Approximate values: calculated results with some random noise added.

The short answer is that the approximate HSE06 migration barrier (in all three dimensions) for migration of the N interstitial in zinc-blende AsB (1- charge state) is about 1.51 eV.
What does approximate HSE06 + spin-orbit coupling give for the electron barrier from the first layer into the second of the InₓAl₁₋ₓN (x = 0.25)/AlₓGa₁₋ₓN (x = 0.3125) heterojunction, pseudomorphic on GaN(101̄0)? about 0.43 eV.
For the ML MoS₂/Pd(111) interface (remark: this method failed a lab check: a barrier's change between two contacts, against spectra), we find the approximate r2SCAN+rVV10 with HSE06 band edges hole barrier to be about 0.64 eV.
The value we adopt for the approximate HSE06 binding energy (positive if they attract) (La_Hf(-1) + Nb_Hf(0) → La_Hf–Nb_Hf(-1)) of a La(Hf)-Nb(Hf) pair in baddeleyite-type HfO₂ is -0.1 eV.
Within approximate r2SCAN (VASP, on a learned potential's structure, coarse mesh), the segregation energy per defect for the Rh Σ11(113) grain boundary with H at interstitial site 1 comes to about -0.08 eV.
